A fitted model's guesses for possibly hypothetical materials (not first-principles results).

Task: estimate the ML-r²SCAN result for Ca3GaAlO6 in R3m.
Answer: rigidity modulus 65 GPa

Task: estimate the ML-r²SCAN+rVV10 result for Na₂MgCl₄ in Imma.
Answer: rigidity modulus 11.7 GPa